Machine-learning estimates, not calculations

Compound & Case & Functional & Migration barrier [eV] \\
\hline
4H-carborundum & vacancy-mediated indium diffusion on the silicon sublattice, q=-1 & ML-estimated HSE & 4.89 \\